W7Ta in Fm-3m
functional: ML-DFT (r2SCAN)
interband ε2 (0.75 eV): 23.8

triclinic InTeZn in No. 2
functional: ML-r²SCAN+rVV10
interband ε2 (0.75 eV): 8.0

BaAgGa2Si in Imm2
functional: ML-DFT (r2SCAN)
interband ε2 (0.75 eV): 29.8

Y6As3S2Cl in Cmmm
functional: ML-r²SCAN+rVV10
interband ε2 (0.75 eV): 14.3

YZrCu4 in P4/mmm
functional: ML-DFT (r2SCAN)
interband ε2 (0.75 eV): 28.2

YVSn2Pd2Au3 in Cmc21
functional: ML-DFT (r2SCAN)
interband ε2 (0.75 eV): 42.7

monoclinic Bi4Rh3 in No. 12
functional: ML-DFT (r2SCAN)
interband ε2 (0.75 eV): 52

hexagonal Ga2Rh3Zn in No. 191
functional: ML-DFT (r2SCAN)
interband ε2 (0.75 eV): 33.7

tetragonal NiZn2Zr3 in No. 99
functional: ML-DFT (r2SCAN)
interband ε2 (0.75 eV): 42.7

tetragonal Ir2NbPt in No. 123
functional: ML-DFT (r2SCAN)
interband ε2 (0.75 eV): 30.3

tetragonal B2FePtZn in No. 119
functional: ML-DFT (r2SCAN)
interband ε2 (0.75 eV): 37.6

cubic CaCuLaZn in No. 216
functional: ML-DFT (r2SCAN)
interband ε2 (0.75 eV): 43.5

cubic La3P4 in No. 227
functional: ML-DFT (r2SCAN)
interband ε2 (0.75 eV): 12.8

La2Ir3SiAl4 in R-3
functional: ML-DFT (r2SCAN)
interband ε2 (0.75 eV): 46.9

tetragonal Nb2O3Sr in No. 139
functional: ML-DFT (r2SCAN)
interband ε2 (0.75 eV): 6.2

cubic SbY in No. 225
functional: ML-r²SCAN+rVV10
interband ε2 (0.75 eV): 2.51

orthorhombic OTl4Y in No. 63
functional: ML-DFT (r2SCAN)
interband ε2 (0.75 eV): 50.5

orthorhombic Ga16Pd9Y2 in No. 71
functional: ML-DFT (r2SCAN)
interband ε2 (0.75 eV): 54

tetragonal Pd5ScTi4 in No. 123
functional: ML-DFT (r2SCAN)
interband ε2 (0.75 eV): 50.6

rhombohedral Bi3Pd2 in No. 166
functional: ML-DFT (r2SCAN)
interband ε2 (0.75 eV): 72

tetragonal HfIrMg2 in No. 82
functional: ML-DFT (r2SCAN)
interband ε2 (0.75 eV): 37.7

Ca3PdSi3 in C2/m
functional: ML-DFT (r2SCAN)
interband ε2 (0.75 eV): 17.1

orthorhombic Au3Ca2Zn in No. 25
functional: ML-DFT (r2SCAN)
interband ε2 (0.75 eV): 20.7

hexagonal CRhTi in No. 189
functional: ML-DFT (r2SCAN)
interband ε2 (0.75 eV): 32.0